Estimates, from a fitted model

For each compound: ML-estimated fundamental gap [eV]; ML-estimated nanoindentation hardness [GPa]; ML-estimated volume per atom [Å³]; ML-estimated highest Γ-point phonon frequency [cm-1]; ML-estimated linear expansion coefficient [10⁻⁶/K]
Mg0.58Mn0.42SiN2, 3.9, 14.8, 10.93, 960, 5.0
Li6Ti3ZnCd4S14, 2.4, 2.32, 21.2, 450, 9.9
Al0.97Ga0.03Sb, 1.6, 3.96, 29.0, 340, 4.4
Ho2Te0.75S2.25, 2.1, 2.91, 26.5, 300, 8.2
Cr3Sn1.64Sb1.36Se8, 0.65, 2.49, 23.2, 270, 12.2
AgHg1.9Cd0.1AlTe4 (space group I-42m, no. 121), 0.71, 0.98, 31.3, 310, 6.3
Sn0.93Co0.07O2, 3.6, 11.6, 11.73, 790, 4.6
Na2Cr3O10, 2.1, 2.16, 14.25, 990, 27.6
K0.99Rb0.01YS2, 4.0, 2.09, 25.6, 280, 15.6
Eu0.75Sr0.25H2, 1.8, 3.24, 14.13, 1300, 19.6
Ba2MgAs2, 1.2, 2.70, 31.7, 250, 14.4
Ca0.3Sr1.7FeWO6, 1.4, 7.5, 12.52, 820, 9.7
CsSiBiSe4 (space group P2_1/c, no. 14), 1.6, 1.10, 31.5, 460, 23.5
PrB(SbO4)2, 3.4, 6.8, 12.76, 1100, 7.3
Sb0.03Os0.97O4, 3.2, 2.06, 16.26, 1100, 31.1
Yb0.75Tb0.25P3O9, 4.4, 7.3, 13.53, 1300, 9.7
Co7SiSe5I, 0.8, 5.2, 17.43, 460, 14.8
Rb2AgAuBr6, 1.4, 0.77, 33.2, 220, 34.3
KInAs2O7 (space group P2_1/c, no. 14), 4.1, 3.87, 14.73, 990, 10.9
ErSb6H2NO14, 3.2, 4.41, 14.01, 1600, 13.9
Ti0.6Ge0.4Se2O6 (space group P21/c), 3.6, 4.07, 13.88, 930, 15.8
Cd3H2Se2O10 (space group P43212), 4.2, 2.79, 12.84, 1800, 12.3
Ni0.99Pd0.01S (space group P6_3/mmc, no. 194), 0.15, 1.69, 13.73, 320, 16.3
BaNaAlH6, 3.6, 3.09, 12.58, 1500, 17.9
Sr7Mn2In4P10, 1.0, 4.07, 25.2, 360, 11.9
Na4In5As9Pb3S26, 1.9, 0.97, 23.4, 380, 17.8
Pt0.94Pd0.06Sb2, 0.11, 6.8, 22.2, 210, 9.4
InGaBa9O12, 3.6, 4.75, 19.17, 530, 13.9
Ga2N, 1.3, 6.1, 14.16, 550, 12.8
Pr2HfS5, 1.5, 3.72, 21.1, 360, 13.1
ordered GaAgTe1.5Se0.5 (space group C2, no. 5), 1.3, 1.85, 28.2, 230, 8.2
Zn3P2Se0.1S7.9, 3.0, 3.14, 21.4, 610, 11.3